Estimated by a model fitted to DFT

Si-I, Cr interstitial defect next to a Mn interstitial defect by ML-HSE06 → association energy for Crᵢ¹⁺ + Mnᵢ¹⁺ ⇌ (Crᵢ-Mnᵢ)²⁺ (> 0 is attractive) 0.35 eV
diamond-cubic Ge (Fd-3m), In on Ge's site next to interstitial Cu by surrogate HSE06 → association energy for Fermi energy at the conduction band edge (> 0 is attractive) 0.37 eV
zinc-blende GaSb, Sb-site C next to a H interstitial defect by ML-estimated HSE06 → association energy for neutral defects (> 0 is attractive) 2.09 eV
zinc-blende GaAs (#216), Ga-site Hf next to Ga-site Sc by surrogate HSE06 → association energy for Hf_Ga¹⁺ + Sc_Ga⁰ ⇌ (Hf_Ga-Sc_Ga)¹⁺ (> 0 is attractive) 0.04 eV
rhombohedral LaAlO3 (R-3c), Mg on La's site next to interstitial Mn by ML-HSE06 → association energy for Mg_La¹⁻ + Mnᵢ⁰ ⇌ (Mg_La-Mnᵢ)¹⁻ (> 0 is attractive) 0.83 eV
low quartz (SiO₂), Si-site Y next to Si-site Zr by estimated HSE06 → association energy for Y_Si¹⁻ + Zr_Si⁰ ⇌ (Y_Si-Zr_Si)¹⁻ (> 0 is attractive) -0.08 eV
baddeleyite (ZrO₂), Cu interstitial defect next to a Ni interstitial defect by ML-estimated HSE06 (remark: shallow levels aren't counted) → E(3+/2+) - E_VBM 2.18 eV
HfO₂ (#29), Hf-site Al next to a Na interstitial defect by surrogate HSE06 → association energy for Fermi energy at mid-gap (> 0 is attractive) 0.9 eV
InGaZnO₄ (#10), In-site Sn next to In-site Sr, atomically ordered alloy by surrogate HSE06 → association energy for Sn_In¹⁺ + Sr_In¹⁻ ⇌ (Sn_In-Sr_In)⁰ (> 0 is attractive) 0.4 eV
alpha-Al₂O₃, Al-site Cu next to Al-site Hf by ML-predicted HSE06 → association energy for neutral defects (> 0 is attractive) 6.12 eV
zinc-blende ZnS, Zn-site Fe next to Zn-site K by estimated HSE06 → association energy for Fe_Zn¹⁺ + K_Zn¹⁻ ⇌ (Fe_Zn-K_Zn)⁰ (> 0 is attractive) 0.67 eV
4H-SiC, Si-site Be next to C-site Ga by surrogate HSE06 → association energy for neutral defects (> 0 is attractive) 2.95 eV